Surrogate-model predictions for known or invented materials.

- ordered CuSiSb0.5P1.5 (C2, No. 5): ML-r2SCAN mean linear CTE at room temperature 7.4 10⁻⁶/K
- Hf5Ti6Tl4N6 (Pm-3m, No. 221): ML-r2SCAN, quasi-harmonic to first order mean linear thermal expansion coefficient at room temperature from r2SCAN 8.2 10⁻⁶/K
- YWB2 (Pnma, No. 62): ML-r2SCAN, quasi-harmonic to first order mean linear thermal expansion coefficient at room temperature from r2SCAN 5.9 10⁻⁶/K
- Mg2Al2O5 (P2/m): ML-r2SCAN, quasi-harmonic to first order mean linear thermal expansion coefficient at room temperature from r2SCAN 7.7 10⁻⁶/K
- K2CeAs2O6 (P-3m1, No. 164): ML-r2SCAN mean linear CTE at room temperature 16.2 10⁻⁶/K
- wurtzite-stannite Cu2CdSiSe4: ML-r2SCAN+rVV10, quasi-harmonic to first order mean linear thermal expansion coefficient at room temperature from r2SCAN 9.3 10⁻⁶/K
- ScHf4Rh5 (P4/mmm, No. 123): ML-r2SCAN mean linear CTE at room temperature 9.2 10⁻⁶/K
- Hf3AlGa (Cmcm, No. 63): ML-r2SCAN mean linear CTE at room temperature 8.2 10⁻⁶/K
- CsYLa4Zr2N8 (I-4m2, No. 119): ML-r2SCAN, quasi-harmonic to first order mean linear thermal expansion coefficient at room temperature from r2SCAN 8.5 10⁻⁶/K
- CuRu (Pm-3m, No. 221): ML-r2SCAN mean linear CTE at room temperature 10.8 10⁻⁶/K
- GaTiAsO6 (Pnc2, No. 30): ML-r2SCAN, quasi-harmonic to first order mean linear thermal expansion coefficient at room temperature from r2SCAN 6.5 10⁻⁶/K
- BiSbO4 (C2/c): ML-r2SCAN mean linear CTE at room temperature 7.7 10⁻⁶/K
- Mg4AuHg3 (P4, No. 75): ML-r2SCAN, quasi-harmonic to first order mean linear thermal expansion coefficient at room temperature from r2SCAN 22.1 10⁻⁶/K
- Ge3Si13 (P1): ML-r2SCAN, quasi-harmonic to first order mean linear thermal expansion coefficient at room temperature from r2SCAN 3.6 10⁻⁶/K
- scandium tantalate (P2/c, No. 13): ML-r2SCAN, quasi-harmonic to first order mean linear thermal expansion coefficient at room temperature from r2SCAN 4.3 10⁻⁶/K
- CaEuF4 (I41/amd, No. 141): ML-r2SCAN, quasi-harmonic to first order mean linear thermal expansion coefficient at room temperature from r2SCAN 19.0 10⁻⁶/K